Task: estimate the ML-r2SCAN result for a-SiO2/(Tl,Sm)O_x/a-HfO2 (Tl:Sm = 75:25 in the interlayer) (remark: a learned potential made the glass; this method failed a lab check; the HfO2 is largely crystalline).
Answer: V_t shift -1.02 V

Task: estimate the ML-HSE06 result for amorphous tantalum silicon oxide (Ta0.62Si0.38O2.31) (remark: a learned potential made the glass).
Answer: estimated energy gap including band tails 4.9 eV